Estimates for ideal, clean interfaces

cubic MgSe(100) covered by cubic PbS(100); surrogate r2SCAN+rVV10; ideal work of separation (W_sep) 0.4 J/m²
Pd(111) on Nb-ended Nb2AlC(0001) (211 MAX structure); surrogate r2SCAN+rVV10 (remark: this method has passed no lab check, and failed one on pairs that react); separation work 5.46 J/m²
Im-3m W(110) on P4/n SrBr2(100); surrogate r2SCAN+rVV10 (remark: this method failed a lab check: work of separation); ideal work of separation (W_sep) 0.84 J/m²
zircon-type HfSiO4(100) covered by orthorhombic BaZnOS(110); surrogate r2SCAN+rVV10; ideal work of separation (W_sep) 1.27 J/m²
hexagonal BeO(0001)A covered by pyrite-type PdSb2(111); surrogate r2SCAN+rVV10 (remark: this method failed a lab check: work of separation); ideal work of separation (W_sep) 0.77 J/m²
brownmillerite Ca2Al2O5(010) covered by monoclinic TaON(100); surrogate r2SCAN+rVV10; ideal work of separation (W_sep) 1.9 J/m²
orthorhombic BaPd(111) covered by orthorhombic HfSi(110); surrogate r2SCAN+rVV10; ideal work of separation (W_sep) 1.86 J/m²
tetragonal SrO2(001) covered by 3C-Ag(100); surrogate r2SCAN+rVV10 (remark: this method failed a lab check: work of separation); ideal work of separation (W_sep) 0.84 J/m²
hexagonal Pd2Ge(10-10) covered by hexagonal SrPd5(10-10); surrogate r2SCAN+rVV10; ideal work of separation (W_sep) 3.32 J/m²
tetragonal Zr2Si(101) covered by 413 MAX phase AlTi4N3(0001); surrogate r2SCAN+rVV10; ideal work of separation (W_sep) 3.6 J/m²
TiSi2(010) [Cmcm] covered by orthorhombic Ag3Sn(100); surrogate r2SCAN+rVV10; ideal work of separation (W_sep) 2.16 J/m²
cubic CsCl(110) covered by monoclinic SrBiO3(011); surrogate r2SCAN+rVV10; ideal work of separation (W_sep) 0.4 J/m²
Fd-3m La2Hf2O7(110) on P21/m PbTi3O7(100); surrogate r2SCAN+rVV10; ideal work of separation (W_sep) 1.36 J/m²
P63/mmc Co(10-11) on Pm-3m SmRh(110); surrogate r2SCAN+rVV10; ideal work of separation (W_sep) 3.28 J/m²
P4/mmm CuAu(110) on Fm-3m Co(111); surrogate r2SCAN+rVV10; ideal work of separation (W_sep) 3.34 J/m²
Pb(001) coating on CuAl2-structured Ni2B(112); surrogate r2SCAN+rVV10 (remark: this method has passed no lab check, and failed one on pairs that react); separation work 2.18 J/m²
rhombohedral RbSmS2(11-20) covered by tetragonal PtS(112); surrogate r2SCAN+rVV10; ideal work of separation (W_sep) 1.05 J/m²
cubic ZrIr3(100) covered by tetragonal Zr2Ni(211); surrogate r2SCAN+rVV10; ideal work of separation (W_sep) 5.78 J/m²
tetragonal Ti5Te4(110) covered by tetragonal Ta2B(101); surrogate r2SCAN+rVV10; ideal work of separation (W_sep) 2.07 J/m²
orthorhombic YSi(111) covered by antifluorite Ir2P(100); surrogate r2SCAN+rVV10; ideal work of separation (W_sep) 4.68 J/m²
rhombohedral CuFeO2(01-12) covered by tetragonal Cs2HgO2(001); surrogate r2SCAN+rVV10; ideal work of separation (W_sep) 0.37 J/m²
tetragonal KAlF4(001) covered by orthorhombic TiSi(210); surrogate r2SCAN+rVV10 (remark: this method failed a lab check: work of separation); ideal work of separation (W_sep) 0.23 J/m²
cubic LaNi2(110) covered by rutile-type RuO2(110); surrogate r2SCAN+rVV10; ideal work of separation (W_sep) 3.55 J/m²
orthorhombic SnS(100) covered by hexagonal NaO(10-10); surrogate r2SCAN+rVV10; ideal work of separation (W_sep) 0.62 J/m²